According to ML-DFT-r2SCAN, ZrAlIn (P3212) has an ε″ (interband, 3 eV) of 18.4.